Machine-learning estimates, not calculations

Crystal	Symmetry	Case	Method	Remark	Result
zinc-blende GaP	F-43m	nearest-neighbor pair of substitutional tantalum on the gallium sublattice and molybdenum on the gallium site	ML-HSE06	shallow levels aren't counted	thermodynamic charge transition level (0/-1) from the valence band 1.75 eV
monoclinic HfO2	-	K on Hf's site next to Re on Hf's site	ML-HSE06	shallow levels aren't counted	location of ε(+1/0) above the valence band edge 1.04 eV
diamond-cubic Ge	-	K on Ge's site next to Sb on Ge's site	estimated HSE06	-	binding energy of the complex formed via K_Ge(-2) + Sb_Ge(+1) → K_Ge–Sb_Ge(-1) 0.88 eV
zinc-blende InP	-	complex of Cu at an In site and a H atom at an interstitial site	surrogate HSE06	shallow levels aren't counted	transition level above valence band (0/-1) 0.15 eV
bulk 2H-MoS2	-	Na_i defect in the first coordination shell of a vacancy on the Mo sublattice	estimated HSE06	shallow levels aren't counted	ε(0/-1) − E_V 0.33 eV
wurtzite GaN	P63mc	complex of substitutional silver on the gallium sublattice and tungsten in place of one gallium atom	estimated HSE06	-	binding energy of the neutral pair 4.34 eV
diamond	-	Na at an interstitial site and P occupying one C site side by side	ML-HSE06	shallow levels aren't counted	(+2/+1) level measured from the valence band maximum 3.24 eV
TiO2	P42/mnm	Ga migration by the interstitial mechanism, rutile, charge +1	ML-HSE06	-	hopping barrier for long-range diffusion 0.9 eV
h-BN	P63/mmc	single Ni interstitial in the first coordination shell of the V_N defect	ML-HSE06	-	fixed-charge binding energy for v_N(+1) + Ni_i(0) → v_N–Ni_i(+1) 2.26 eV
wurtzite ZnO	-	C in interstitial configuration [-2]	ML-estimated r2SCAN	-	migration barrier 1.37 eV
beta-Si3N4	P63/m	oxygen atom occupying a nitrogen site paired with a N_i interstitial	estimated HSE06	-	binding energy (positive if they attract) (O_N(+1) + N_i(+1) → O_N–N_i(+2)) -1.12 eV
monoclinic ZrO2	-	substitutional Al on the Zr sublattice next to a Fe_Zr substitution	surrogate HSE06	shallow levels aren't counted	+2/+1 ionization level above the VBM 0.34 eV